Properties predicted by machine learning for possibly hypothetical materials (not simulated directly):

ML-r²SCAN+rVV10 run on SrMg2Bi2(0001) with a Lu2O3(110) overlayer finished: shortest interatomic distance across the interface = 1.94 Å
ML-r²SCAN+rVV10 run on MgWO4(010) with a hexagonal Si3N4(10-10) overlayer finished: shortest interatomic distance across the interface = 1.71 Å
ML-r²SCAN+rVV10 run on MgO(100) with a PbTe(111) overlayer finished: shortest interatomic distance across the interface = 2.93 Å
ML-r²SCAN+rVV10 run on rhombohedral Al2O3(01-12) with a Ba3SiO5(112) overlayer, fit 2 finished: shortest interatomic distance across the interface = 1.79 Å
ML-r²SCAN+rVV10 run on AgAlS2(101) with a NbFeSb(110) overlayer finished: shortest interatomic distance across the interface = 2.30 Å
ML-r²SCAN+rVV10 run on Si(110) with a Mg2Ge(111) overlayer, fit 3 finished: shortest interatomic distance across the interface = 2.51 Å
ML-r²SCAN+rVV10 run on Ho2O3(110) with an YOF(0001) overlayer finished: shortest interatomic distance across the interface = 2.19 Å
ML-r²SCAN+rVV10 run on AgTaF6(001) with a Sb2Te(0001) overlayer finished: shortest interatomic distance across the interface = 2.82 Å